Surrogate-model predictions for materials that may not exist

Y16V3Si3P18N2 (space group P-3m1), P migration by the vacancy mechanism, path: the easiest by ML-r²SCAN on a learned potential's paths => E_mig 1.84 eV
Hg0.125Zn0.875S0.1875Se0.8125/InxGa1−xAs (x = 0.5625) on In0.41Al0.59As(110) by ML-HSE06 with spin–orbit coupling (remark: this method failed a lab check) => conduction band offset ΔEc (positive if lower in Hg0.125Zn0.875S0.1875Se0.8125) -0.17 eV